Formula, Symmetry, Method, ε(0)
K2Fe2VO5(PO4), C2/m, ML-r²SCAN+U and HSE06, 11
Mg5Te4S, I-4, ML-r²SCAN and r²SCAN+rVV10, 7
Sr4Ge3O10, I4/mmm, ML-r2SCAN, 19
RbY3F10, Pmm2, ML-r²SCAN0, 9
CuGeTeO6, C2/c, "ML-r²SCAN+U, with HSE06's ε∞", 10
MnVO4, P2, ML-r²SCAN+U and HSE06, 25
La2PuO5, I4/m, ML-r2SCAN, 19
CaWB4, Pbam, ML-r2SCAN, 29